Estimated by a model fitted to DFT

orthorhombic BaZnF<sub>4</sub> (110) with a cubic ThP (100) overlayer by surrogate r²SCAN+rVV10 (remark: this method failed a lab check: work of separation) -> ideal work of separation (W<sub>sep</sub>) 1.18 J m⁻²
cubic Nb<sub>3</sub>Te (110) with a rhombohedral LiPb (01-12) overlayer by surrogate r²SCAN+rVV10 -> ideal work of separation (W<sub>sep</sub>) 2.18 J m⁻²
Ir(111) on HfN(001) (rock salt structure) by surrogate r²SCAN+rVV10 (remark: this method has passed no lab check, and failed one on pairs that react) -> separation work 4.35 J m⁻²
trigonal BaMg<sub>2</sub>Sb<sub>2</sub> (10-11) with a cubic Ir (111) overlayer by surrogate r²SCAN+rVV10 (remark: this method failed a lab check: work of separation) -> ideal work of separation (W<sub>sep</sub>) 1.95 J m⁻²
tetragonal BiOCl (001) with a cubic LiH (100) overlayer by surrogate r²SCAN+rVV10 -> ideal work of separation (W<sub>sep</sub>) 0.35 J m⁻²
Fm-3m HfC(100) on Fm-3m Co(100) by surrogate r²SCAN+rVV10 -> ideal work of separation (W<sub>sep</sub>) 3.01 J m⁻²
cubic KZnF<sub>3</sub> (100) with a cubic InTe (100) overlayer by surrogate r²SCAN+rVV10 (remark: this method failed a lab check: work of separation) -> ideal work of separation (W<sub>sep</sub>) 0.48 J m⁻²
cubic ScPt (110) with a tetragonal Nb<sub>5</sub>Se<sub>4</sub> (100) overlayer by surrogate r²SCAN+rVV10 -> ideal work of separation (W<sub>sep</sub>) 1.06 J m⁻²
I-42m V3S(101) on Pnma Ni2Ge(001) by surrogate r²SCAN+rVV10 -> ideal work of separation (W<sub>sep</sub>) 3.65 J m⁻²
Fdd2 Ba3P4(010) on R-3m KPrO2(10-14) by surrogate r²SCAN+rVV10 -> ideal work of separation (W<sub>sep</sub>) 0.45 J m⁻²
tetragonal PdS (100) with a hexagonal NbN (10-10) overlayer by surrogate r²SCAN+rVV10 (remark: this method failed a lab check: work of separation) -> ideal work of separation (W<sub>sep</sub>) 1.07 J m⁻²
tetragonal Mo<sub>5</sub>Si<sub>3</sub> (100) with a cubic HoTe (100) overlayer by surrogate r²SCAN+rVV10 -> ideal work of separation (W<sub>sep</sub>) 2.23 J m⁻²